Predictions of a model fitted to DFT for known or invented materials (not simulated directly).

Calculations on a (2 0 -3)-oriented surface of strontium metaniobate (SrNb2O6) (C2, No. 5) with ML-r2SCAN yield a surface energy of 0.86 J/m2.

With ML-r²SCAN+rVV10, we obtain for CaAuBi (F-43m, No. 216) a formation energy of -0.79 eV/atom.

With ML-r2SCAN, we obtain for Ti3TaB7 (Cmcm, No. 63) a plasma frequency of 3.54 eV.

Calculations on a Te monovacancy (VTe) in NaMg2GaTe4 (Pnma, No. 62) (in the growth limit that most favours this defect) with ML-r²SCAN+rVV10 with HSE06 band edges (remark: further charges may be stable) yield a formation energy with Fermi level in mid gap of 2.12 eV.

Calculations on the a-La2Hf2O7/4H-SiC interface with ML-r²SCAN with hybrid band edges (remark: a learned potential made the glass; this method failed a lab check) yield an electron barrier of 0.52 eV.

With an ML model of a dielectric-dependent hybrid+SOC, we obtain for a BaTi0.75Sn0.25O3/LaIn0.75Sc0.25O3 heterostructure, pseudomorphic on AgTaO3(001) (remark: this method failed a lab check) a hole barrier from the first layer into the second of -0.19 eV.

With ML-r2SCAN, we obtain for Hf2Ti9NbAl4Sn2 (P4/mmm, No. 123) a shear modulus of 57 GPa.

With ML-r2SCAN, we obtain for Pt5Ga3 on H-terminated diamond(111) an interface energy of 0.10 J/m².

Calculations on a BiSc3S6(1 0 -1) slab (P21/m, No. 11) with ML-r²SCAN+rVV10 yield a surface energy of 0.66 J/m2.

Calculations on YPH5Br3 (C2/m, No. 12) with ML-r²SCAN+rVV10 yield a mean electron effective mass of 1.37 m_e.

Calculations on the (101) surface of HfTiGa8 (Pmma) with ML-RPBE yield an adsorption energy of N by RPBE of -0.65 eV.

Calculations on an AgMg2BSe4(1 0 2) slab (I-42m, No. 121) with ML-r²SCAN+rVV10 yield a surface energy of 0.54 J/m2.